Estimates, from a fitted model

Short answer: ML-estimated Poisson's ratio σ of SbH3N10Cl2 is 0.29.